crystal; symmetry; theory; imaginary part of the interband dielectric function at 0.5 eV
trigonal Zr3Ti3As2CSe; P-3m1, #164; ML-DFT-r2SCAN; 60
monoclinic TiTa3C; P2/m, #10; ML-DFT-r2SCAN; 72
Sc3Cu2Al; P-3m1; ML-DFT-r2SCAN; 55
orthorhombic Sc3Se; Cmcm, #63; ML-DFT-r2SCAN; 38.1
tetragonal MnRh5Zn4; P4/mmm, #123; ML-DFT-r2SCAN; 71
Ca3Fe2RuO9; P-3m1; ML-r2SCAN+U; 9.7
PrScGa; I4/mmm; ML-DFT-r2SCAN; 34.3
Nb3Cr3N; Fd-3m; ML-DFT-r2SCAN; 88